To the reader: each result here is what a machine-learned model estimates the named functional would give, not a calculation or measurement. Some random noise has been added.

For the As_Ge substitutional defect at the junction of Eu and Ge(001) (remark: an idealized interface), the ML-estimated r2SCAN dopant segregation energy is -1.7 eV.
[ML-estimated r2SCAN] The interface segregation energy for Te on a host lattice site at the Si(111) face beneath a layer of RhGa (remark: an idealized interface) is about -1.44 eV.
Density functional theory with ML-estimated HSE06 puts the binding energy (separated minus paired, all defects neutral) for substitutional Ga on the Ge site and the Na interstitial on neighbouring sites in germanium at 1.18 eV.
Here the pair binding energy (neutral charge states, negative if unbound) for Cd on the Ge sublattice and Ru occupying one Ge site in adjacent positions in the Ge lattice is given by ML-estimated HSE06 as 0.02 eV.
For an empty As lattice site and an extra Cu atom between lattice sites side by side in zinc-blende AlAs, the ML-estimated HSE06 defect binding energy (pair and separate parts all uncharged, positive means bound) is 2.1 eV.
For an interstitial N atom adjacent to vanadium on the Ge sublattice in germanium (remark: all defects neutral), the defect-defect binding energy at the ML-estimated HSE06 level of theory is 3.40 eV.
The table lists the ML-estimated HSE06 association energy (energy released on pairing, with all species neutral) for ZnSe with Ge substituting for Zn sitting right next to interstitial Ta as about 1.98 eV.
Checked the ML-estimated HSE06 defect binding energy (pair and separate parts all uncharged, positive means bound) for the 1NN complex of Se occupying one Si site with a single C atom replacing Si in SiGe (F-43m) and got 0.4 eV.
With ML-estimated HSE06, the total cluster binding energy for a vacant site bordered by one In and one N in substitutional positions in germanium (remark: all defects neutral) is about 2.9 eV.
